1. amorphous Si35Rb29Al21B15 oxide: ML-r2SCAN+rVV10 (remark: a learned potential made the glass) volumetric mass density 2.70 g/cm³
2. amorphous 93MgO-7Ga2O3 (mol%): ML-r2SCAN+rVV10 (remark: a learned potential made the glass) volumetric mass density 3.31 g/cm³
3. amorphous In58Mg26Hf16 oxide: ML-r2SCAN+rVV10 (remark: a learned potential made the glass) volumetric mass density 6.65 g/cm³
4. a-As28Te72: ML-r2SCAN+rVV10 (remark: a learned potential made the glass) volumetric mass density 5.51 g/cm³
5. amorphous In30Ge5Zr65: ML-r2SCAN+rVV10 (remark: a learned potential made the glass) volumetric mass density 6.88 g/cm³
6. Ti55Cu32Zr13 amorphous alloy: ML-r2SCAN (remark: a learned potential made the glass) volumetric mass density 5.99 g/cm³
7. Fe64Zr18Co18 amorphous alloy: ML-r2SCAN (remark: a learned potential made the glass) volumetric mass density 7.64 g/cm³
8. a-Pd36B40Ta24: ML-r2SCAN (remark: a learned potential made the glass) volumetric mass density 11.55 g/cm³